Neural-network predictions for materials that may not exist (not simulated directly)

Q: What does ML-r2SCAN with spin–orbit coupling give for NaZnPS4 (I-4)?
A: The valence spin splitting is 0.1 meV.

Q: What does ML-r2SCAN with spin–orbit coupling give for C4H9K2MoNO9 (C2/m)?
A: The valence spin splitting is 0.0 meV.

Q: What does ML-r2SCAN with spin–orbit coupling give for Bi11SbF36 (C2)?
A: The valence spin splitting is 3.0 meV.

Q: What does ML-r2SCAN with spin–orbit coupling give for KHgI2 (P-1)?
A: The valence spin splitting is 0.0 meV.

Task: estimate the ML-r2SCAN with spin–orbit coupling result for Tl2PbSe2 (thallium lead selenide) (R-3m).
Answer: valence spin splitting 0.0 meV

Q: What does ML-r2SCAN with spin–orbit coupling give for C12H22F6O10 (P-1)?
A: The valence spin splitting is 0.0 meV.

Q: What does ML-r2SCAN with spin–orbit coupling give for N14H18O2 (P-1)?
A: The valence spin splitting is 0.0 meV.

Task: estimate the ML-r2SCAN with spin–orbit coupling result for Eu3Gd3TeO12 (Pbcn).
Answer: valence spin splitting 0.0 meV

Q: What does ML-r2SCAN with spin–orbit coupling give for Ba3In2MoO9 (barium indium molybdenum oxide) (C2/m)?
A: The valence spin splitting is 0.0 meV.

Q: What does ML-r2SCAN with spin–orbit coupling give for PbMg2F8 (lead magnesium fluoride) (I-42m)?
A: The valence spin splitting is 3.6 meV.

Q: What does ML-r2SCAN with spin–orbit coupling give for RbLiTiSe3 (C2/c)?
A: The valence spin splitting is 0.0 meV.

Task: estimate the ML-r2SCAN with spin–orbit coupling result for Ta4Ni5Sn5 (I-4).
Answer: valence spin splitting 14.0 meV

Q: What does ML-r2SCAN with spin–orbit coupling give for NpBr3 (neptunium bromide) (Cmcm)?
A: The valence spin splitting is 0.0 meV.

Q: What does ML-r2SCAN with spin–orbit coupling give for C12F11IO (P-1)?
A: The valence spin splitting is 0.0 meV.

Q: What does ML-r2SCAN with spin–orbit coupling give for KHICl (Pm)?
A: The valence spin splitting is 0.1 meV.

Q: What does ML-r2SCAN with spin–orbit coupling give for Tm4Th3O12 (thulium thorium oxide) (P-1)?
A: The valence spin splitting is 0.0 meV.

Task: estimate the ML-r2SCAN with spin–orbit coupling result for C15H13ClBi2O (P21).
Answer: valence spin splitting 8.2 meV

Q: What does ML-r2SCAN with spin–orbit coupling give for Na3La2AcSe6 (sodium lanthanum actinium selenide) (C2/m)?
A: The valence spin splitting is 0.0 meV.

Q: What does ML-r2SCAN with spin–orbit coupling give for BaAgZnF7 (barium silver zinc fluoride) (P21/c)?
A: The valence spin splitting is 0.0 meV.

Task: estimate the ML-r2SCAN with spin–orbit coupling result for RhAsS4 (P-1).
Answer: valence spin splitting 0.0 meV

Task: estimate the ML-r2SCAN with spin–orbit coupling result for AgYP4O12 (C2/c).
Answer: valence spin splitting 0.0 meV

Task: estimate the ML-r2SCAN with spin–orbit coupling result for Rb2Mg3Te4 (Pm).
Answer: valence spin splitting 0.7 meV

Task: estimate the ML-r2SCAN with spin–orbit coupling result for Na2Pt(OH)6 (P-3).
Answer: valence spin splitting 0.0 meV

Q: What does ML-r2SCAN with spin–orbit coupling give for RhGe2O(AsO4)3 (P321)?
A: The valence spin splitting is 1.1 meV.